Estimates, from a fitted model

For each compound: ML-estimated atomic volume [Å³/atom]; ML-estimated incompressibility [GPa]
FeH₄NF₄ (space group P4₂/mbc): 9.2 35
CuFe₃S₃O₂: 15.7 78
MnC₄OF₉ (space group P-1): 13.2 16
Ca₂Ga₂GeH₂O₈: 12.2 79
Ho5Pt2Sb: 25 80
RbLi₀.₈Na₁.₂H₆N₃: 11.3 20
GeH₈Na₄S₂O₂: 13.9 18
Zr₂Te₄H₂O₁₁: 14.3 43
GeAg₅.₄H₃.₆C₂NO (space group Pnma): 13.9 43
InCuClO₂: 15.7 55
Na₆Sn₂Te₇: 33 17
LaP13: 21 34
MgCoBr₃: 25 21
YbRb₆C₃O₉: 18.2 37
AlN₅O₁₄: 12.9 16
BAsRh: 12.6 180
Rb₃Yb₃Mo₂F₂₄: 16.2 25
BaNa2GeO4 (space group P21/c): 15.2 65
Rb₂PtCa₄N₄: 20 59
Cd₃SPbO₇: 14.4 74
GaH₅O₂SI₃: 21 13
Ba₂SnS₆: 27 34
InAgSnS₄: 22 62
Mn₆O₁₆Si₇: 11.9 100